Approximate values: calculated results with some random noise added.

Modelling a-Ti0.50(Si,Ge)0.50/Si0.5Ge0.5 (contact sample 7, dopant: As on Ge, plane 1, site 2, NN: 2 Ge, 2 Si) with approximate HSE06 + SOC, one finds that the segregation energy E_seg from the bulk is -0.36 eV.
The value we adopt for the approximate DFT-r2SCAN migration energy in the (0 0 1) plane of Si migration by the interstitial mechanism in BeO (P63mc, wurtzite, charge +4) (remark: In r2SCAN another form that isn't compact lies up to 0.5 eV below the one that the barrier counts from) is about 2.7 eV.
Modelling Os3Pt on an a-HfO2 substrate (remark: a learned potential made the glass) with approximate DFT-r2SCAN, one finds that the unrelaxed work of separation is about 1.83 J/m².
Density functional theory with approximate DFT-r2SCAN puts the grain boundary segregation energy per defect for model 2 of the Σ5(210) boundary in copper doped with sulfur at interstitial position 2 at -1.0 eV.
For interstitial indium diffusion in zinc-blende GaP (No. 216, 1+ charge state), we find the approximate DFT-r2SCAN E_m (3D) to be about 1.40 eV.
Q: What is the approximate r2SCAN+rVV10 with HSE06 band edges conduction band offset ΔE_c (positive if lower in In2Se3-tet) for BN on In2Se3-tet? A: 2.88 eV.
Within approximate DFT-r2SCAN, the energy of the highest-lying transition state in which the impurity atom moves for diffusion of the N(O)-V(O) complex in rutile TiO2 (No. 136, 1+ charge state) (remark: The test that the top is a first-order saddle didn't settle) comes to 1.07 eV.
We report the approximate DFT-r2SCAN grain boundary segregation energy per defect for the Cu Σ9(221) GB with two C interstitials (sites 1 and 3) and one substitutional C atom (large-volume site) as about -1.3 eV.
We consider the arsenic impurity occupying silicon site 4 in plane 2, surrounded by 4 Si, at an amorphous Mo0.33Si0.67 contact on silicon (sample 2), for which the approximate HSE06 + SOC segregation energy E_seg from the bulk is about -1.09 eV.
Modelling the boron impurity occupying silicon site 1 in plane 2, surrounded by 4 Si, at an amorphous Ti0.50Si0.50 contact on silicon (sample 23) with approximate r2SCAN (Ansatz, on VASP's structure, k points: 4), one finds that the segregation energy E_seg from the bulk is -0.69 eV.
In the approximate r2SCAN+rVV10 description of Ag(111) on B-ended ScB2(0001) (aluminium diboride structure), the work of separation W_sep is about 2.75 J/m².
In the case of the complex formed by carbon replacing oxygen and tantalum replacing hafnium in monoclinic HfO2 (No. 14) (remark: the host may rearrange around C_O–Ta_Hf(+5); C_O–Ta_Hf(+5) may not be converged), the metastable transition level (6+/5+) above E_v from approximate DFT-HSE06 is 0.63 eV.
Within approximate r2SCAN (VASP, relaxed, force limit: 0.01, spin orbit: False), the segregation energy E_seg from the bulk for the antimony impurity occupying silicon site 1 in plane 5, surrounded by 4 Si, at an amorphous Mo0.33Si0.67 contact on silicon (sample 3) comes to -0.20 eV.
Modelling lead in ruthenium at 400 K with approximate DFT-r2SCAN, one finds that the segregation free energy at grain boundaries (ΔF_seg) is about -1.0 eV.
In the case of the complex formed by scandium replacing hafnium and titanium replacing hafnium in HfO2 (No. 29) (remark: the host may rearrange around Sc_Hf–Ti_Hf(+2); the host may rearrange around Sc_Hf(+1)), the binding energy for Sc(Hf) (q = +1) + Ti(Hf) (q = +1) → (Sc(Hf)-Ti(Hf)) (q = +2) (> 0 is attractive) from approximate DFT-HSE06 is -0.4 eV.
Entry for Be_Ga or Be_In at the In0.25Ga0.75N/GaN(0001) interface (areal density 2.85 × 10¹⁴ cm⁻²): approximate DFT-r2SCAN impurity segregation energy (interface minus bulk GaN) = about -0.26 eV.
